an ML model of a dielectric-dependent hybrid + SOC predicts that the PbHf0.5Sn0.5O3/Ca0.5Pb0.5SnO3 heterojunction, pseudomorphic on PbSnO3(001) (remark: this method failed a lab check) has an electron barrier from the first layer into the second of -0.3 eV.
ML-r2SCAN+rVV10 with HSE06 band edges gives Ge at the Sb position (Ge_Sb) in α-trimagnesium diantimonide (remark: further charges may be stable) a transition level above valence band (0/-1) of 0.0 eV.
ML-r²SCAN predicts that Zr2GaScLiN5 [#156] has an estimated band gap of 1.2 eV.
ML-r²SCAN gives MgSN2 [#62] a shear modulus of 65 GPa.